Predictions of a model fitted to DFT for real and hypothetical materials (not simulated directly)

## ScInO3 (space group R3m)
ML-r²SCAN+rVV10 results
G: 69 GPa